Surrogate-model predictions

germanium, 1NN complex of an extra Ni atom between lattice sites with substitutional S on the Ge site | ML-estimated HSE06 | binding energy (positive if they attract) (S_Ge(+2) + Ni_i(0) → S_Ge–Ni_i(+2)): 0.1 eV
alpha-Al2O3 (R-3c), Mg_Al substitutional defect paired with an interstitial K atom at nearest-neighbour distance | ML-predicted HSE06 | Fermi-level-dependent binding energy at the valence band's top: 0.23 eV
wurtzite BeO (P63mc), Cl atom occupying an O site next to La replacing a Be atom | surrogate HSE06 | complex binding energy, Cl_O(+1) + La_Be(-1) → Cl_O–La_Be(0): 2.52 eV
bulk hexagonal BN, Sn substituting for B immediately neighbouring the Ti_B substitutional defect | estimated HSE06 | E_B (neutral): 1.4 eV